Estimated by a model fitted to DFT

{"formula": "diamond cubic Si", "sg": "Fd-3m", "case": "S on Si's site next to interstitial Co", "xc": "ML-HSE06", "binding energy for all-neutral constituents [eV]": 0.98}
{"formula": "cubic GaSb", "case": "single Br atom replacing Sb and the Hf-on-Ga substitution on neighbouring sites", "xc": "ML-predicted HSE06", "binding energy (positive if they attract) (Br_Sb(0) + Hf_Ga(+1) → Br_Sb–Hf_Ga(+1)) [eV]": 0.48}
{"formula": "alpha-GaN", "case": "one Cd atom in place of a host Ga atom as a nearest neighbour of a single Zn atom replacing Ga", "xc": "ML-estimated HSE06", "binding energy evaluated at mid-gap [eV]": -0.49}
{"formula": "hexagonal La2O3", "sg": "P-3m1", "case": "single Zr atom replacing La next to substitutional Te on the O site", "xc": "estimated HSE06", "binding energy of the pair in charge state +3 [eV]": 0.75}
{"formula": "crystalline InGaZnO4, with Ga and Zn ordered in rows", "case": "Sr_Zn-V_O pair", "xc": "estimated HSE06", "binding energy (positive if they attract) (Sr_Zn(0) + v_O(+2) → Sr_Zn–v_O(+2)) [eV]": 0.42}
{"formula": "hexagonal BN", "case": "single Hf atom replacing B and Be substituting for B on neighbouring sites", "xc": "surrogate HSE06", "charge-neutral pair binding energy [eV]": 4.61}
{"formula": "zinc-blende InP", "sg": "F-43m", "case": "Mo on the In site next to a vacancy on the In site", "xc": "ML-predicted HSE06", "binding energy associated with Mo_In(+2) + v_In(0) → Mo_In–v_In(+2) [eV]": 0.83}
{"formula": "CuAu-I ordered InGaAs2", "case": "P occupying one In site adjacent to a single Te atom replacing As, an ordered alloy", "xc": "ML-estimated HSE06", "binding energy for E_F pinned at the valence band's top [eV]": -0.52}
{"formula": "wurtzite AlN", "sg": "P63mc", "case": "Ni substituting for Al paired with Se substituting for N", "xc": "surrogate HSE06", "energy lowering upon pairing, Ni_Al(-2) + Se_N(0) → Ni_Al–Se_N(-2) [eV]": 1.89}
{"formula": "wurtzite ZnO", "case": "Be atom occupying a Zn site paired with a P atom occupying an O site", "xc": "estimated HSE06", "pair binding energy at total charge +3 [eV]": 1.41}
{"formula": "MgO", "sg": "Fm-3m", "case": "nearest-neighbor pair of Lu at a Mg site and Ge at a Mg site", "xc": "ML-HSE06", "binding energy with the Fermi level at the conduction band's bottom [eV]": 1.26}
{"formula": "cuprite Cu2O", "case": "N atom occupying an O site next to a Sr_Cu substitution", "xc": "surrogate HSE06", "binding energy with pair and constituents neutral [eV]": 2.14}
{"formula": "4H-SiC", "sg": "P63mc", "case": "Al_Si-O_Si complex", "xc": "ML-estimated HSE06", "complex binding energy with E_F at the valence band's top [eV]": 1.06}
{"formula": "rutile TiO2", "case": "molybdenum substituting for titanium next to a Zn_Ti substitution", "xc": "ML-HSE06", "binding energy of the complex formed via Mo_Ti(0) + Zn_Ti(-2) → Mo_Ti–Zn_Ti(-2) [eV]": 0.08}
{"formula": "rhombohedral LaAlO3", "case": "nearest-neighbour configuration of substitutional K on the La site and an extra Be atom between lattice sites", "xc": "ML-estimated HSE06", "neutral-state association energy [eV]": 9.41}
{"formula": "Ge", "case": "pair made of substitutional Al and an interstitial vanadium atom", "xc": "ML-estimated HSE06", "binding energy of the complex (positive if bound) for (Al_Ge-vanadium_i)[+1] formed from Al_Ge[-1] + vanadium_i[+2] [eV]": 0.85}
{"formula": "zinc-blende GaAs", "case": "single Mn interstitial with a single Be atom replacing Ga as its nearest neighbour", "xc": "ML-HSE06", "energy released by the reaction Be_Ga(-1) + Mn_i(0) → Be_Ga–Mn_i(-1) [eV]": 0.22}
{"formula": "zinc-blende ZnTe", "case": "Sn on Zn's site next to W on Zn's site", "xc": "ML-predicted HSE06", "neutral binding energy [eV]": 0.23}
{"formula": "tetragonal SrTiO3", "sg": "I4/mcm", "case": "O monovacancy and one Ta atom in place of a host Sr atom on neighbouring sites", "xc": "ML-HSE06", "energy released by the reaction Ta_Sr(+2) + v_O(+2) → Ta_Sr–v_O(+4) [eV]": -0.01}
{"formula": "rutile GeO2", "sg": "P42/mnm", "case": "Ga on Ge's site next to Ta on Ge's site", "xc": "estimated HSE06", "pair binding energy (Ga_Ge(-1) + Ta_Ge(+1) → Ga_Ge–Ta_Ge(0)) [eV]": 0.5}
{"formula": "tungstenite (WS2)", "sg": "P63/mmc", "case": "Ga on W's site next to Ti on W's site", "xc": "ML-HSE06", "complex binding energy for total charge -3 [eV]": -0.62}
{"formula": "α-quartz SiO2", "case": "C_Si-Re_Si pair", "xc": "surrogate HSE06", "binding energy (positive if they attract) (C_Si(0) + Re_Si(0) → C_Si–Re_Si(0)) [eV]": 0.84}
{"formula": "bulk 2H-MoS2", "case": "complex of Ga on the Mo sublattice and the Na_i defect at nearest-neighbour separation", "xc": "surrogate HSE06", "pair binding energy (Ga_Mo(-2) + Na_i(+1) → Ga_Mo–Na_i(-1)) [eV]": 0.97}
{"formula": "c-In2O3", "case": "nearest-neighbour configuration of Mo occupying one In site and Mo at a site normally held by In", "xc": "ML-HSE06", "association energy for Mo_In(+1) + Mo_In(+2) → Mo_In–Mo_In(+3) [eV]": -0.38}
{"formula": "hafnon (HfSiO4)", "case": "nearest-neighbor pair of Zr at a Si site and Zr substituting for Si", "xc": "ML-HSE06", "binding energy (positive if they attract) (Zr_Si(-1) + Zr_Si(-1) → Zr_Si–Zr_Si(-2)) [eV]": 0.46}
{"formula": "m-ZrO2", "case": "nearest-neighbour configuration of Cd substituting for Zr and a single Zn atom replacing Zr", "xc": "surrogate HSE06", "binding energy for Cd_Zr(0) + Zn_Zr(0) → Cd_Zr–Zn_Zr(0) [eV]": 1.05}
{"formula": "cubic Y2O3", "case": "Si on Y's site next to interstitial Fe", "xc": "estimated HSE06", "binding energy (positive if they attract) (between neutral defects) [eV]": 1.24}
{"formula": "α-Al2O3", "case": "nearest-neighbor pair of Sc replacing an Al atom and substitutional Hf on the Al sublattice", "xc": "ML-HSE06", "binding energy (positive if they attract) (Hf_Al(-2) + Sc_Al(0) → Hf_Al–Sc_Al(-2)) [eV]": 1.38}
{"formula": "monoclinic HfO2", "sg": "P21/c", "case": "Cu_i interstitial next to interstitial O", "xc": "ML-HSE06", "binding energy associated with Cu_i(+2) + O_i(0) → Cu_i–O_i(+2) [eV]": 0.26}
{"formula": "SiGe, ordered as zinc blende (the real alloy is random)", "case": "F_Ge-Hf_Si complex", "xc": "surrogate HSE06", "binding energy of the pair in charge state +1 [eV]": 1.38}
{"formula": "fluorite CaF2", "case": "Zn at a Ca site beside Y at a Ca site", "xc": "ML-estimated HSE06", "binding energy for E_F pinned at mid-gap [eV]": 0.21}
{"formula": "wurtzite beryllium monoxide", "sg": "No. 186", "case": "O vacancy neighboring the vanadium interstitial", "xc": "estimated HSE", "binding energy of the complex (positive means attraction) for V_O^0 + vanadium_i^- -> (V_O-vanadium_i)^- [eV]": 3.85}